We used a machine-learned model to estimate what the named method would give for every value below; these are not calculations or measurements. Some random noise has been added.

Using ML-predicted HSE06, we find that the pairwise binding energy for P at a site normally held by Ge and substitutional H on the Si site in adjacent positions in the SiGe, ordered as zinc blende (the real alloy is random) lattice (remark: all defects neutral) is 1.71 eV.
According to ML-predicted HSE06, the incremental binding energy (separate cluster and interstitial minus the combined complex, all neutral) for one N atom in an interstitial position trapped by the vacancy-dopant cluster In4V in silicon equals 1.9 eV.
For one Nb atom in an interstitial position trapped by a single SeV defect in silicon, the ML-predicted HSE06 attachment energy (one extra neutral interstitial joining a neutral cluster, positive if bound) is 3.06 eV.
Evaluating the sequential binding energy (energy with which the preformed neutral cluster holds one further neutral interstitial) for a monovacancy with one Bi substituted in its first shell in Si (Fd-3m) with an extra vanadium atom between lattice sites attached with ML-predicted HSE06 gives 2.72 eV.
With ML-predicted HSE06, the pair binding energy for the first-neighbour pair formed by substitutional F on the Ge site and Co on the Ge sublattice in SiGe (F-43m) (remark: all defects neutral) is about 1.2 eV.
The short answer is that the ML-predicted HSE06 defect binding energy (pair and separate parts all uncharged, positive means bound) for O on the Si sublattice immediately neighbouring an extra Au atom between lattice sites in SiGe (F-43m) is 2.21 eV.
